Calculated results with some random noise added

We ran approximate HSE06 on In occupying one Hf site and substitutional Nb on the Hf site side by side in monoclinic HfO2 and found that its neutral complex dissociation energy is 3.1 eV.
We ran approximate HSE06 on the Na_Zn-Si_Zn pair in wurtzite ZnO (remark: a level of Na_Zn may be missing) and found that its binding energy (positive if they attract) (between neutral defects) is 3.42 eV.
We ran approximate HSE06 on the O_N-V_Al pair in wurtzite AlN (remark: v_Al can rearrange into a lower defect) and found that its pair binding energy at total charge 0 is 2 eV.
When the nearest-neighbour pair of As on the Si sublattice and an extra C atom between lattice sites in 4H-SiC is calculated with approximate HSE06, the charge-neutral pair binding energy is 1.22 eV.
When Si substituting for N next to substitutional O on the N site in β-Si3N4 is calculated with approximate HSE06 (remark: the host may rearrange around O_N(-1)), the binding energy (positive if they attract) (O_N(-1) + Si_N(-1) → O_N–Si_N(-2)) is 0.2 eV.
When a complex of As at a Si site and a Zn_Si substitution in Si-I is calculated with approximate HSE06, the binding energy (positive if they attract) (As_Si(+1) + Zn_Si(-1) → As_Si–Zn_Si(0)) is 1.46 eV.
When the nearest-neighbour configuration of Ta at a site normally held by Hf and the Mg_Hf substitutional defect in HfZrO4 in Pc (an ordered alloy) is calculated with approximate HSE06 (remark: the host may rearrange around Mg_Hf–Ta_Hf(+2); the host may rearrange around Mg_Hf(+1); a lower state of Mg_Hf(+1) may be missing), the binding energy of the complex formed via Mg_Hf(+1) + Ta_Hf(+1) → Mg_Hf–Ta_Hf(+2) is 0.03 eV.
When Be on Ga's site next to Ca on Ga's site in wurtzite GaN is calculated with approximate HSE06 (remark: the host may rearrange around Be_Ga–Ca_Ga(+1)), the energy lowering upon pairing, Be_Ga(0) + Ca_Ga(+1) → Be_Ga–Ca_Ga(+1) is 1.09 eV.
When the nearest-neighbour pair of the F-on-O substitution and Ge on the Zr sublattice in monoclinic ZrO2 is calculated with approximate HSE06, the binding energy of the -1 complex is 0.49 eV.
When the nearest-neighbour pair of the N monovacancy and the S-on-N substitution in BN in F-43m is calculated with approximate HSE06 (remark: S_N–v_N(-2) can rearrange into a lower defect; S_N–v_N(-2) has rearranged away from the named sites; S_N–v_N can rearrange into a lower defect; v_N can rearrange into a lower defect), the pair binding energy at total charge -2 is 3.82 eV.
We ran approximate HSE06 on a C_O substitution paired with indium at a gallium site in β-Ga2O3 and found that its binding energy (positive if they attract) (C_O(-2) + In_Ga(0) → C_O–In_Ga(-2)) is -0.07 eV.
We ran approximate HSE06 on the Al-on-Si substitution in the first coordination shell of Ga at a site normally held by Si in α-quartz SiO2 and found that its binding energy in the neutral charge state is 0.41 eV.
When the O_C-O_C complex in cubic diamond (C) is calculated with approximate HSE06, the neutral-state association energy is 4.7 eV.